Recall that the ML-estimated melting temperature of KLuTe2 is 1590 kelvins.
Moreover, ZrAuBi has an ML-estimated thermal conductivity k of 4.49 W/(m K).